Values estimated by a neural network for real and hypothetical materials (not calculations):

At the ML model of the study of a defect (r2SCAN+rVV10, against HSE06's band edges) level, Ti substituting for W (TiW) in tungsten(IV) oxide [P6_3/mmc] (remark: further charges may be stable) shows a ΔHf of the defect at EF = E_VBM + Eg/2 in its most favorable growth limit of 0.62 eV.